Neural-network predictions for real and hypothetical materials (not calculations):

When monolayer BiOI on Au(111) is calculated with ML-r2SCAN+rVV10, the work of separation without relaxation is 0.43 J/m^2. We ran ML-r2SCAN+rVV10 with HSE06 band edges on the tetragonal ZrH2(101)/hexagonal CdSe(0001)A interface (remark: this method failed a lab check) and found that its electron Schottky barrier is -0.12 eV. When amorphous La72Ti18Ba10 oxide is calculated with ML-r2SCAN+rVV10 (remark: a learned potential made the glass), the density is 5.80 g/cc. We ran ML-r2SCAN+rVV10 with HSE06 band edges on the tetragonal Ti5Se4(100)/rhombohedral SrNiF6(11-20) interface (remark: this method failed a lab check) and found that its electron Schottky barrier is 0.53 eV.